AgAl5Se8 (space group P-42m, #111), T/K = 300
functional: ML-r2SCAN+rVV10
isotopically pure lattice thermal conductivity: 2.8 W/mK

AgCu2F8 (space group I222, #23), T/K = 300
functional: ML-r²SCAN
isotopically pure lattice thermal conductivity: 1.8 W/mK

K3GeTe3 (space group R-3, #148), temperature: 300
functional: ML-r2SCAN+rVV10
directionally averaged lattice thermal conductivity κl at 300 K for a monoisotopic composition (Peierls–Boltzmann equation, r2SCAN): 0.5 W/mK

RbAuS3 (space group C2/c, #15)
functional: ML-r2SCAN+rVV10
directionally averaged lattice thermal conductivity κl at 300 K for a monoisotopic composition (Peierls–Boltzmann equation, r2SCAN): 0.6 W/mK